Predictions of a model fitted to DFT:

La2NbIn3Pd (Amm2), point defect Vac(In)^{0}, indium-rich environment | ML-r²SCAN | formation enthalpy: 1.97 eV
Sr12Ca4BiAs3Te10 (R-3m), neutral Te vacancy, Te-rich | ML-r2SCAN+rVV10 | formation enthalpy: 4.73 eV
NiAu5 (Cmmm), point defect Vac(Au)^{0}, gold-rich environment | ML-r²SCAN | formation enthalpy: 0.41 eV
zirconium vanadate (Pa-3), point defect Va(V)^{0}, vanadium-rich environment | ML-r²SCAN | formation enthalpy: 12.40 eV
Lu6Hf2CuSe5S2 (C2/m), point defect Vac(Se)^{0}, selenium-rich environment | ML-r²SCAN | formation enthalpy: 4.43 eV
Hf4PdN2 (Cmcm), point defect Vac(N)^{0}, nitrogen-rich environment | ML-r²SCAN | formation enthalpy: 4.22 eV
KRbCd2GaIrS6 (P-3m1), point defect Vac(Rb)^{0}, rubidium-rich environment | ML-r²SCAN | formation enthalpy: 2.75 eV
LaPt2Ge2 (I4/mmm), point defect Vac(La)^{0}, lanthanum-rich environment | ML-r²SCAN | formation enthalpy: 4.52 eV
InScO3 (P-4m2), neutral O vacancy, O-rich | ML-r²SCAN | formation enthalpy: 4.74 eV
praseodymium dodecaboride (Fm-3m), point defect Vac(Pr)^{0}, praseodymium-rich environment | ML-r²SCAN | formation enthalpy: 5.56 eV
Sc4RhPd2 (R-3m), point defect Vac(Pd)^{0}, palladium-rich environment | ML-r2SCAN+rVV10 | formation enthalpy: 2.72 eV
TlSrAsO4 (P212121), point defect Vac(O)^{0}, oxygen-rich environment | ML-HSE06 | formation enthalpy: 2.60 eV
GaCu2Ru3O11 (P42/ncm), point defect Vac(O)^{0}, oxygen-rich environment | ML-r²SCAN | formation enthalpy: 2.05 eV
LaMoO (P21/m), neutral La vacancy, La-rich | ML-r²SCAN | formation enthalpy: 3.75 eV
zinc diphosphide (Pa-3), point defect Vac(Zn)^{0}, zinc-rich environment | ML-r²SCAN | formation enthalpy: 2.02 eV
NdRh2Si2 (P4/nmm), point defect Vac(Rh)^{0}, rhodium-rich environment | ML-r²SCAN | formation enthalpy: 2.38 eV
Mg2Ir5B2As (P4/mbm), neutral As vacancy, As-rich | ML-r²SCAN | formation enthalpy: 0.64 eV
mercurous tungstate (C2/c), point defect Vac(W)^{0}, tungsten-rich environment | ML-r²SCAN | formation enthalpy: 11.86 eV
NbPdB (P4/nmm), point defect Vac(Pd)^{0}, palladium-rich environment | ML-r²SCAN | formation enthalpy: 1.93 eV
Ag2CuGeSe4 (I-42m), point defect Vac(Ag)^{0}, silver-rich environment | ML-r2SCAN+rVV10 | formation enthalpy: 0.69 eV
HSr7Zr8O24 (Pm-3m), point defect Vac(O)^{0}, oxygen-rich environment | ML-r²SCAN | formation enthalpy: 0.09 eV
La3CuC (Pnma), point defect Vac(C)^{0}, carbon-rich environment | ML-r2SCAN+rVV10 | formation enthalpy: 0.63 eV
MgBe2Zn2CN2 (P-1), point defect Vac(N)^{0}, nitrogen-rich environment | ML-r²SCAN | formation enthalpy: 3.55 eV
ZnAlSbS (R3m), point defect Vac(S)^{0}, sulfur-rich environment | ML-r²SCAN | formation enthalpy: 3.86 eV
HfMo2Au2B4 (Immm), point defect Vac(Au)^{0}, gold-rich environment | ML-r²SCAN | formation enthalpy: 0.66 eV
PbPdPt2 (C2/m), point defect Vac(Pd)^{0}, palladium-rich environment | ML-r²SCAN | formation enthalpy: 0.53 eV
Li5W4AsO16 (P-1), point defect Vac(O)^{0}, oxygen-rich environment | ML-r²SCAN | formation enthalpy: 3.95 eV
SrScHfN3 (Imm2), point defect Vac(N)^{0}, nitrogen-rich environment | ML-r²SCAN | formation enthalpy: 3.27 eV
MoNi20Zn2B6 (Fm-3m), point defect Vac(B)^{0}, boron-rich environment | ML-r²SCAN | formation enthalpy: 1.89 eV
gold triiodide (P21/c), point defect Vac(I)^{0}, iodine-rich environment | ML-r2SCAN+rVV10 | formation enthalpy: 0.97 eV
SnZn3 (Pm-3m), point defect Vac(Sn)^{0}, tin-rich environment | ML-r²SCAN | formation enthalpy: -0.08 eV
Ga7AlSb4As4 (P-42m), point defect Vac(Sb)^{0}, antimony-rich environment | ML-r2SCAN+rVV10 | formation enthalpy: 3.17 eV